41.8La2O3–45.4WO3–12.8SrO glass (mol%) / ML-r2SCAN (remark: a learned potential made the glass) / static dielectric constant: 18.5
BaCaZr2O6 (Imm2), (110)-oriented surface / ML-r2SCAN+rVV10 / surface energy: 1.34 J/m²
Y9TaAs2O21 (P2_12_12_1), (011)-oriented surface / ML-r2SCAN+rVV10 / ionization potential: 5.93 eV
CsMnFe3Ge3 (I4/mcm), (101)-oriented surface / ML-r2SCAN+rVV10 / surface energy: 0.86 J/m²
orthorhombic Pd7Se4(100)/orthorhombic Ta3N5(110) Schottky contact / ML-r2SCAN+rVV10 with HSE06 band edges (remark: this method failed a lab check) / electron barrier: 0.72 eV
MgCd2Se3 (Cmc2_1) / ML-r2SCANh / formation energy: -1.03 eV per atom
NaMoSi2O6 (C2/c), (51-1) surface / ML-r2SCAN+U / ionization potential: 5.08 eV
Ca3Ga2As2O2 (R-3m) / ML-r2SCAN / shear modulus: 52 GPa